formula  space group  case  functional  tensile surface stress averaged over directions [N/m]
AcScO3  #194  (10-11)-oriented surface  ML-r²SCAN  0.4
Sc10Sn3Sb3  #189  (10-10)-oriented surface  ML-r²SCAN  1.7
TlCrP2O7  #14  (100)-oriented surface  ML-r2SCAN+U  0.7
Ca2PaN3  #12  (010)-oriented surface  ML-r²SCAN  1.0
TiMnSi2  Cmcm  (150) surface  ML-r²SCAN  1.4
CoFeAs  #62  (001)-oriented surface  ML-r²SCAN  1.5
ordered SrTe0.5Se0.5  #166  (10-14)-oriented surface  ML-r2SCAN+rVV10  0.7
Ca4NpN5  #87  (110)-oriented surface  ML-r2SCAN+rVV10  0.7
NdPtAl  #62  (010)-oriented surface  ML-r²SCAN  1.6
SrSeO3  #62  (110)-oriented surface  ML-r2SCAN+U  0.3
Sr5P3H  #193  (11-22)-oriented surface  ML-r²SCAN  0.1
HfSn2  #139  (001)-oriented surface  ML-r²SCAN  1.7
LaAlO3  #221  (110)-oriented surface  ML-r2SCAN+U  0.8
Ca3FeO7  Cmcm  (101) surface  ML-r²SCAN  0.3
GeO(SO4)  #62  (001)-oriented surface  ML-r²SCAN  0.0
K3In2(PO4)3  C2/c  (010) surface  ML-r²SCAN  0.7
Ni3Si  #194  (10-10)-oriented surface  ML-r²SCAN  2.9
LiZrAuSn  #216  (100)-oriented surface  ML-r²SCAN  1.6
Y2SeS2  I41md  (110) surface  ML-r2SCAN+rVV10  0.6
CaNb4In  #189  (10-10)-oriented surface  ML-r²SCAN  1.5
CaRuPb  P63/mmc  (11-24) surface  ML-r²SCAN  0.9
Zr2SnSe5  P3m1  (11-20) surface  ML-r2SCAN+rVV10  0.2
Li2BaSi  #59  (001)-oriented surface  ML-r²SCAN  0.5
ScPaCo6  Cmme  (201) surface  ML-r²SCAN  1.8